Neural-network predictions for materials that may not exist (not calculations).

With ML-r2SCAN+U, we obtain for YCoW2S8 [P-1, No. 2] an E-modulus of 39 GPa.
Calculations on Nb5Ni2B5 [Cmcm, No. 63] with ML-r²SCAN yield an unscreened Drude plasma frequency ħω_p of 3.2 eV.
With ML-r2SCAN+rVV10, we obtain for Na3In2Ga15Ag2Au3 [I4mm, No. 107] an absorptive part of the interband relative permittivity at 1.5 eV of 37.
Calculations on LaRuRh [P4/nmm] with ML-r2SCAN+rVV10 yield a density of states at the Fermi energy of 0.7 per eV per atom.
With ML-GW (G0W0 from r2SCAN), we obtain for bismuth sulfide chloride [P-3m1, No. 164] a predicted band gap with SOC of 1.8 eV.
Calculations on Ba2TbRuO6 [P21/c, No. 14] with ML-r2SCAN and HSE06 yield a strongest infrared line wavenumber of 558 cm⁻¹.
Calculations on KFe4As2 [R-3m, No. 166] with ML-r²SCAN yield a width of the hyperbolic region of 0.16 eV.
With ML-r²SCAN, we obtain for Sb2Pt5Sn [Pbam] a DOS at EF of 0.57 per eV per atom.